Machine-learning estimates, not calculations

[ML-HSE06] 4H-SiC, As on Si's site next to interstitial Cl: pair binding energy at total charge +2 = -0.48 eV
[ML-predicted HSE06] beta-Si3N4 [P63/m], arsenic substituting for silicon paired with hafnium in place of one silicon atom: binding energy (positive if they attract) (between neutral defects) = 0.49 eV
[ML-HSE06] 2H-AlN, substitutional Mn on the Al site immediately neighbouring C at a site normally held by Al: pair binding energy (C_Al(-1) + Mn_Al(-1) → C_Al–Mn_Al(-2)) = 0.29 eV
[surrogate HSE06] α-Al2O3, complex of a Si_Al substitution and interstitial C: binding energy in the neutral charge state = 3.59 eV
[estimated HSE06] monoclinic HfO2, N_O-P_Hf pair: neutral complex dissociation energy = 3.78 eV
[ML-estimated HSE06] β-Ga2O3 [C2/m], La on Ga's site next to P on O's site: charge-neutral pair binding energy = -0.1 eV
[ML-predicted HSE06] CaF2 [Fm-3m], Cd_Ca-Na_Ca complex: neutral complex dissociation energy = 0.57 eV
[estimated HSE06] 2H-WSe2, single Ni interstitial adjacent to one Mo atom in place of a host W atom: defect-pair binding energy for Mo_W(0) + Ni_i(0) → Mo_W–Ni_i(0) = -0.05 eV